Values estimated by a neural network for materials that may not exist (not calculations).

Ga3Fe6NiSn2S12 (space group P1) by ML-r2SCAN -> average electron effective mass 6.7 m₀